ML-RPBE gives the (103) surface of Hf-Ru-Zn compound HfRu₂Zn (space group P4/mmm) an adsorption energy of atomic hydrogen at the GGA-RPBE level of -0.80 eV.
ML-r2SCAN predicts that the (0001) surface of Hf2Fe2C3 (space group P63/mmc) has a WF of 4.21 eV.
ML-r2SCAN and r2SCAN+rVV10 predicts that Li6Ge3Te13Pb4 (space group P41) has an εs of 28.5.
ML-r2SCAN predicts that uranyl sulfate (UO₂(SO₄)) (space group P2₁/c) has a formation energy of -2.36 eV atom⁻¹.
ML-r2SCAN+rVV10 predicts that monolayer HfSe2 on Cr(110) has a rigid work of separation of 1.88 J/m².
ML-r2SCAN+D3 gives a-Ga–Te–S (19 at.% Ga, 51 at.% Te and 30 at.% S) (remark: a learned potential made the glass) a formation energy per atom of -0.24 eV atom⁻¹.
ML-r2SCANh predicts that lithium manganese tin selenide (Li₂MnSnSe₄) (space group P4₃2₁2) has an estimated bandgap of 1.84 eV.
ML-HSE06 + SOC gives the interface of CdSeTe (Te fraction 0.0625) with In₀.₁₈₇₅Al₀.₈₁₂₅As₀.₅Sb₀.₅ on a (001) InAs substrate (remark: this method failed a lab check) a band offset VBM(CdSe₀.₉₃₇₅Te₀.₀₆₂₅) − VBM(In₀.₁₈₇₅Al₀.₈₁₂₅As₀.₅Sb₀.₅) of -0.86 eV.
ML-r2SCAN predicts that the Al-Ca-Ir compound Al₄CaIr₅ (space group P4/mmm) has a bulk modulus of 192 GPa.
ML-HSE06 predicts that lead vanadium selenide (Pb₃V₂Se₈) (space group C2) (remark: without LO-TO splitting) has a highest Γ-point phonon frequency of 376 cm⁻¹.
ML-r2SCAN+rVV10 predicts that a-InZnSiOx (In:Zn:Si = 68:19:13) (remark: a learned potential made the glass) has a formation energy per atom of -1.93 eV atom⁻¹.
ML-r2SCAN predicts that Sc₂AgHSe₂S₂ (space group P2) has a hole effective mass of 0.68 m_0.
an ML model of the study of adsorption in HSE06 (starting from r2SCAN's structures) gives the (10-14) surface of NbTiN2 (space group R-3m) an energy of hydrogen adsorption with the Heyd–Scuseria–Ernzerhof (HSE06) functional of -0.01 eV.
ML-r2SCAN predicts that the (202̄1) surface of nickel molybdenum oxide (Ni₆Mo₂O₉) (space group P3̄1m) has a surface energy γ of 1.29 J/m².
ML-r2SCAN+rVV10 with HSE06 band edges gives the Sn(100)/single-layer BiOBr junction (remark: this method failed a lab check) a Schottky barrier to the conduction band of -0.33 eV.
ML-r2SCAN predicts that SrAlO(BO₃) (space group Ccc2) has a high-frequency dielectric constant of 2.55.
ML-r2SCAN+rVV10 predicts that titanium molybdenum palladium selenide (Ti₂Mo₃Pd₂Se₁₆) (space group P6₃/m) has a modulus of rigidity (G) of 17.2 GPa.
ML-r2SCAN+rVV10 predicts that amorphous Ti76Pb24 oxide (remark: a learned potential made the glass) has a density of 5.30 g cm⁻³.
ML-r2SCAN+rVV10 with HSE06 band edges predicts that the 1T-TaSe₂/single-layer BiOBr junction (remark: this method failed a lab check) has a Schottky barrier to the conduction band of 0.17 eV.
ML-DD-RSH-CAM predicts that an aluminum-site vacancy in platinum aluminum niobium oxide (PtAlNbO₆) (space group P1) (remark: further charges may be stable) has a trap level Et − Ev (0/-) of 1.41 eV.
ML-r2SCAN+rVV10 predicts that the (110) surface of Hf-In compound HfIn (space group P4/mmm) has a WF of 4.08 eV.
ML-r2SCAN gives a-TiLaSiOx (Ti:La:Si = 75:16:9) (remark: a learned potential made the glass) a zero-frequency dielectric constant of 26.0.
ML-HSE06 gives NH₄AlGeO₄ (space group I4̄) an estimated bandgap of 6.02 eV.
ML-r2SCAN+rVV10 gives Zr₂CdSeS₄O₂ (space group P2₁/c) (T/K = 300) an isotopically pure κph of 3.11 W/m-K.